Output of a DFT surrogate for possibly hypothetical materials (not simulated directly).

Formula  Functional  Remark  Electron barrier [eV]
RhPb2–diamond (110) interface  ML-r2SCAN with HSE06 band edges  this method failed a lab check  4.04